Provenance: each value below was estimated by a machine-learned model emulating the named method, and none was calculated or measured. Some random noise has been added.

In this work, the relaxed adhesion energy (work per area to split the interface, minimized over which surface keeps the impurity) for the Sn (100)/Mo$_{2}$N (100) interface after the addition of Cl at 3.0 atoms per nm² (remark: not checked against measurements) at the ML-estimated r2SCAN level is 0.7 J/m².
The ML-estimated r2SCAN+rVV10 number for the relaxed work of adhesion of an overlayer of Nb (110) on TiN (110) with S at an areal density of 9.1 nm^-2 at the buried interface (remark: this method has passed no lab check, and failed one on pairs that react) is about 2.2 J/m².
Our ML-estimated r2SCAN estimate of the relaxed separation work for an interface holding 5.3 atoms/nm² of C between K (110) and TiN (110) (remark: not checked against measurements) is 1.3 J/m².
Estimated interfacial work of separation for CoAl (110)/C54-type TiSi$_{2}$ (111) with B at an areal density of 3.3 nm^-2 between film and substrate (remark: not checked against measurements) (ML-estimated r2SCAN): 2.9 J/m².
For a system consisting of baddeleyite-type ZrO$_{2}$ ($\bar{1}$11) coated with Ru (0001), with 13.5 Cr atoms per square nanometre at the boundary (remark: this method failed a lab check: a work of adhesion's change between two substrates), the ML-estimated r2SCAN+rVV10 relaxed work of separation is 2.9 J/m².
The table lists the ML-estimated r2SCAN relaxed work of adhesion for the Ag (111)/IrO$_{2}$ (110) boundary decorated with 0.94 ML of O (remark: not checked against measurements) as 1.3 J/m².
ML-estimated r2SCAN | an overlayer of TiN (001) on WSi$_{2}$ (001) with N at a dose of 4.9e14 cm^-2 at the buried interface (remark: not checked against measurements) | work of separation (relaxed separated slabs minus the joined interface, per unit area, with the impurity on its preferred side) | 1.0 J/m²
If you need the separation energy per unit area (after relaxation, impurity kept on the side that minimizes the energy) for a layer of NiAl (110) on a substrate of Ta$_{2}$C (01$\bar{1}$2) with P at a coverage of 0.25 ML sandwiched between them (remark: not checked against measurements), ML-estimated r2SCAN gives 1.71 J/m².
For reference, the ML-estimated r2SCAN+rVV10 work of separation (relaxed, with the impurity staying on whichever surface gives the lower energy) for a layer of Li (110) on a substrate of TaN-terminated Ta$_{2}$N ($\bar{1}$2$\bar{1}$1) with 3.9e14 atoms/cm² of S sandwiched between them (remark: this method has passed no lab check, and failed one on pairs that react) is 1.70 J/m².
